Rough figures, taken from calculations and perturbed at random

approximate HSE06 gives the Hf_Al–F_O center in corundum (Al2O3) an E(1−/2−) - E_VBM of 7.7 eV.
approximate HSE06 gives the O_N–C_Si center in beta-Si3N4 an E(0/1−) - E_VBM of 3.62 eV.
approximate HSE06 predicts that F on O's site next to a vacancy of O in monoclinic HfO2 in P21/c has an E(3+/2+) - E_VBM of 3.83 eV.
approximate HSE06 predicts that In on Ga's site next to interstitial Ga in wurtzite GaN in P63mc (remark: the host may rearrange around In_Ga–Ga_i(-1)) has an E(1+/1−) - E_VBM of 2.98 eV.
approximate HSE06 predicts that the Cl_O–C_O center in monoclinic Ga2O3 (remark: C_O–Cl_O(+5) may not be converged; the host may rearrange around C_O–Cl_O(+5)) has an E(5+/1+) - E_VBM of 3.08 eV.
approximate HSE06 gives the Ta_Zr–Cl_O center in monoclinic ZrO2 in P21/c, no. 14 an E(0/2−) - E_VBM of 4.9 eV.